crystal & symmetry & system & functional & result \\
\hline
Cs2RbOCl & Cmcm & - & ML-r²SCAN & κL (avg., isotopically pure, 300 K, r2SCAN-BTE) 0.63 W/m·K \\
MoSiSb3O11 & R-3c & at 300 K & ML-r2SCAN+U & isotope-pure lattice thermal conductivity (LTC) 19.4 W/m·K \\
NaScV₂O₇ (sodium scandium vanadium oxide) & C2 & calculated at 300 K & ML-r²SCAN & isotope-pure lattice thermal conductivity (LTC) 1.58 W/m·K \\
Li₂La₄O₁₁ (lithium lanthanum oxide) & C2/m & - & ML-r²SCAN & κL (avg., isotopically pure, 300 K, r2SCAN-BTE) 3.5 W/m·K \\
TaF₂ (tantalum fluoride) & Cmce & calculated at 300 K & ML-r2SCAN+rVV10 & isotope-pure lattice thermal conductivity (LTC) 10.8 W/m·K \\
Mg₃BiSb (magnesium bismuth antimonide) & P2₁/m & - & ML-r²SCAN & κL (avg., isotopically pure, 300 K, r2SCAN-BTE) 1.23 W/m·K \\
BO(OH) & Pmn2₁ & calculated at 300 K & ML-r2SCAN+U & isotope-pure lattice thermal conductivity (LTC) 27.9 W/m·K \\
BaNiTlF₇ (barium nickel thallium fluoride) & Pna2₁ & calculated at 300 K & ML-r²SCAN & isotope-pure lattice thermal conductivity (LTC) 1.12 W/m·K \\
PbCaF₆ (lead calcium fluoride) & R-3 & calculated at 300 K & ML-r²SCAN & isotope-pure lattice thermal conductivity (LTC) 1.45 W/m·K \\
BaMnAlF₇ (barium manganese aluminum fluoride) & C2/c & calculated at 300 K & ML-r2SCAN+U & isotope-pure lattice thermal conductivity (LTC) 1.20 W/m·K \\
Hf₂AlV₃H₃O₉ & P2₁/m & calculated at 300 K & ML-r²SCAN & isotope-pure lattice thermal conductivity (LTC) 10.1 W/m·K \\
Be₄S₅ (beryllium sulfide) & C2/c & calculated at 300 K & ML-r²SCAN & isotope-pure lattice thermal conductivity (LTC) 43 W/m·K \\
Ca₅Ge₂N₆ & C2/c & - & ML-r²SCAN & κL (avg., isotopically pure, 300 K, r2SCAN-BTE) 1.67 W/m·K \\
Hg₂MoO₃(SeO₃) & Amm2 & - & ML-r²SCAN & κL (avg., isotopically pure, 300 K, r2SCAN-BTE) 1.18 W/m·K \\
KLa2NbO6 & C2/m & at 300 K & ML-r²SCAN & isotope-pure lattice thermal conductivity (LTC) 3.9 W/m·K \\
Ac3La9At4O16 & Aea2 & at 300 K & ML-r2SCAN+rVV10 & isotope-pure lattice thermal conductivity (LTC) 2.66 W/m·K \\